Formula & Space group & System & Method & Remark & Result \\
\hline
HfZr2Si6N12 & R3 & - & ML-DFT-r2SCAN & - & estimated band gap 2.60 eV \\
Ba2Fe2GeS7 & No. 4 & - & ML-r²SCAN+U & - & G-modulus 17.9 GPa \\
Sn4Au2Ga2Sb(010) slab & No. 65 & - & ML-DFT-r2SCAN & - & E_vac − E_F 4.39 eV \\
Li2La3ReAg2Os4 & No. 139 & - & ML-DFT-r2SCAN & - & estimated band gap 0.00 eV \\
Cu3HgZn2AlSiS8 & P-4 & temperature: 300 & ML-DFT-r2SCAN & - & r2SCAN-BTE orientationally averaged lattice thermal conductivity at 300 K in the isotopically pure limit 2.43 W/(m·K) \\
ScIn2P3S6O6 & No. 1 & - & ML-DFT-HSE06 & - & estimated band gap 3.54 eV \\
Cu5AuSe3 & No. 2 & - & ML-DFT-r2SCAN & - & plasma energy 1.37 eV \\
monoclinic Ba2Bi2O5 (011) deposited on tetragonal lead tetrafluoride (001) & - & - & ML-r²SCAN+rVV10 & this method failed a lab check & work per unit area to separate the interface into two free surfaces 0.99 J/m^2 \\
CaYb3Zn2Pd2 & No. 139 & - & ML-DFT-PBEsol & - & bulk modulus 56 GPa \\
Y3V4Sn3Pt10Rh14 & F-43m & (100) surface & ML-DFT-r2SCAN & - & E_vac − E_F 4.30 eV \\
Zn0.75Mg0.25S/AlAs0.6875P0.3125 heterostructure, pseudomorphic on GaAs(001) & - & - & ML-HSE06 + spin-orbit coupling & this method failed a lab check & conduction-band edge of AlAs0.6875P0.3125 above that of Zn0.75Mg0.25S -0.10 eV \\
MnPd3Zn2 & No. 123 & - & ML-DFT-r2SCAN & - & plasma energy 4.46 eV \\
LaYSi & No. 139 & pair of La_Y and Y_La antisite defects, charge: 0 & ML-DFT-r2SCAN & - & formation energy of a close antisite pair 0.36 eV \\
VZn3 on top of 4H-SiC (0001) & - & - & ML-r²SCAN with HSE06 band edges & this method failed a lab check & electron injection barrier 1.30 eV \\
amorphous LaYO3 on InGaAs2 & - & - & ML-r²SCAN with hybrid band edges & a learned potential made the glass; this method failed a lab check & conduction-band offset ΔE_c (LaYO3 relative to InGaAs2) 2.66 eV \\
Tb2Be2Al2Te2C3 & No. 147 & - & ML-DFT-r2SCAN & - & static k value 20.3 \\
Mg8Al15OsO32 & R-3m & - & ML-r²SCAN, with HSE06's ε∞ & - & static k value 8.5 \\
BaTiO3/La0.5Bi0.5ScO3 on SrTiO3(001) & - & - & an ML model of a dielectric-dependent hybrid + spin-orbit coupling & this method failed a lab check & conduction-band edge of La0.5Bi0.5ScO3 above that of BaTiO3 1.29 eV \\
a-S0.42Se0.31As0.27 & - & - & ML-DFT-HSE06 & a learned potential made the glass & estimated electronic band gap ignoring tail states 2.47 eV \\
tetragonal trinickel phosphide (110) deposited on monoclinic tantalum oxynitride (111) & - & - & ML-r²SCAN+rVV10 & this method failed a lab check & work per unit area to separate the interface into two free surfaces 1.65 J/m^2 \\
C12H12ClNO2S3 & No. 2 & - & ML-DFT-HSE06 & - & estimated band gap 2.81 eV \\
C8H3Cl2CuNO4 & P21/c & - & ML-r²SCAN+rVV10 & - & valence-band hole effective mass 9.8 m_0 \\
CuAu (101) bonded to lithium metasilicate (100) (lithium metasilicate type) & - & - & ML-r²SCAN+rVV10 & this method failed a lab check & reversible work per unit area to separate the interface into two free surfaces 0.51 J/m^2 \\
zinc (0001) bonded to strontium oxide (001) (rock salt type) & - & - & ML-r²SCAN+rVV10 & this method failed a lab check & reversible work per unit area to separate the interface into two free surfaces 0.81 J/m^2 \\